Surrogate-model predictions

## alpha-quartz SiO2 (P3221), Te on the O sublattice paired with one Mg atom in place of a host Si atom at nearest-neighbour distance
estimated HSE06 results
stabilization energy of the pair in Mg_Si(-2) + Te_O(0) → Mg_Si–Te_O(-2): 0.84 eV

## hexagonal GaN, Ta substituting for Ga as a nearest neighbour of the P_N substitutional defect
surrogate HSE06 results
binding energy (positive if they attract) (P_N(0) + Ta_Ga(+2) → P_N–Ta_Ga(+2)): 0.04 eV